Estimated by a model fitted to DFT

[ML-HSE06] α-quartz SiO2 in P3221, Lu occupying one Si site next to the Na_i defect (remark: shallow levels aren't counted): +1/0 level relative to the VBM = 1.13 eV
[ML-HSE06] bixbyite Sc2O3, nearest-neighbour configuration of Al at a site normally held by Sc and Cu on the Sc sublattice (remark: shallow levels aren't counted): (+2/+1) level measured from the valence band maximum = 0.31 eV
[estimated HSE06] silicon-I, pair made of the vanadium interstitial and the iron interstitial: Eb for Fe_i^0 + vanadium_i^+ → (Fe_i-vanadium_i)^+ (energy cost of separating the pair) = 0.66 eV
[ML-estimated HSE06] rock-salt MgO, N_O substitutional defect adjacent to an extra Fe atom between lattice sites: binding energy of the neutral pair = 3.46 eV
[ML-predicted r2SCAN] ZrO2 in P21/c, vacancy-mediated C diffusion, monoclinic, on O's site, paired with a vacancy of O, charge -2: migration enthalpy = 2.83 eV
[estimated HSE06] bixbyite In2O3, single Si atom replacing O in the first coordination shell of a single O vacancy: binding energy evaluated at the host's own trapped hole's level = -2.66 eV
[ML-estimated HSE06] α-Al2O3, Ba_Al-H_i complex: binding energy, neutral complex from neutral partners = 5.71 eV
[surrogate HSE06] bulk 2H-WS2, F interstitial and the P_S substitutional defect on neighbouring sites (remark: shallow levels aren't counted): ε(0/-1) measured down from the conduction band edge = 1.31 eV